NaSmEu2O4 (space group Pnma) | ML-r2SCAN meta-GGA | bulk modulus (K) 93 GPa
Ti47NiGe48 (space group Pm) | ML-r2SCAN meta-GGA | DOS at EF 0.340 per eV per atom
La2OTeF2 (space group P63/m) | ML-r2SCAN meta-GGA | zero-point energy (ZPE) 37.1 meV per atom
CaRh2O4 (space group Pnma) | ML-r2SCAN+U | average volume per atom 10.9 Å³/atom
AgMg2InS4 (space group I-4) | ML-HSE06 hybrid DFT | estimated direct band gap 2.79 eV
La3Ir2Zn4 (space group C2/m) | ML-r2SCAN meta-GGA | average volume per atom 22.0 Å³/atom
HfIrZn2 (space group P4/mmm) | ML-r2SCAN meta-GGA | reflectance at the local minimum of the reflection spectrum 44.7 %
Hg5AlS4 (space group R-3m) | ML-r2SCAN meta-GGA | cohesive energy (E_coh) 2.13 eV per atom